- rhombohedral As2HgSn2 (R-3m): ML-r²SCAN+rVV10 reflectance (λ = 450 nm) 63 %
- trigonal LiRu (P-3m1): ML-r²SCAN reflectance (λ = 450 nm) 62 %
- tetragonal AsSnU (I4/mmm): ML-r²SCAN reflectance (λ = 450 nm) 48 %
- tetragonal InLa12Pt3Zn2 (P4/mmm): ML-r²SCAN reflectance (λ = 450 nm) 55 %
- tetragonal MnNdPt2 (P4/nmm): ML-r²SCAN reflectance (λ = 450 nm) 49 %
- orthorhombic ordered Ni3As0.5Sb0.5 (Iba2): ML-r²SCAN reflectance (λ = 450 nm) 44 %
- Sc8V18Sb5P4C3 (R-3m): ML-r²SCAN reflectance (λ = 450 nm) 49 %
- trigonal Ag8Al6AuInSr4 (P-31m): ML-r²SCAN reflectance (λ = 450 nm) 59 %
- CaY4Zr5 (Immm): ML-r²SCAN+rVV10 reflectance (λ = 450 nm) 54 %
- LaPd4MnAl2 (P2/m): ML-r²SCAN reflectance (λ = 450 nm) 46 %
- orthorhombic AsCo3Fe3Pt2Zn2 (Cmc2_1): ML-r²SCAN reflectance (λ = 450 nm) 54 %
- tetragonal In2LaW9 (P4/mmm): ML-r²SCAN reflectance (λ = 450 nm) 54 %
- LaNi4Si4 (I4/m): ML-r²SCAN reflectance (λ = 450 nm) 51 %
- tetragonal CoSnTi2 (P4/mmm): ML-r²SCAN reflectance (λ = 450 nm) 50 %
- monoclinic Al4Cu4PtZr2 (Cm): ML-r²SCAN reflectance (λ = 450 nm) 49 %
- tetragonal InPd2Zr2 (P4/mbm): ML-r²SCAN reflectance (λ = 450 nm) 51 %
- ZrTiIr (P2/m): ML-r²SCAN reflectance (λ = 450 nm) 51 %
- Sc3Cu4Pd4 (R3): ML-r²SCAN reflectance (λ = 450 nm) 49 %
- hexagonal CaFeIn9 (P6_3/mmc): ML-r²SCAN reflectance (λ = 450 nm) 73 %
- orthorhombic B4Ta3W (Amm2): ML-r²SCAN reflectance (λ = 450 nm) 48 %
- tetragonal In6Pd4Sc3Sn3 (P-4m2): ML-r²SCAN reflectance (λ = 450 nm) 56 %
- tetragonal K2O12PaTe3 (I4/mmm): ML-r²SCAN reflectance (λ = 450 nm) 9 %
- cubic Ag2Au3GeMgS8 (Fd-3m): ML-r²SCAN reflectance (λ = 450 nm) 29 %
- trigonal Ba2Hf2O5 (P-31m): ML-r²SCAN reflectance (λ = 450 nm) 13 %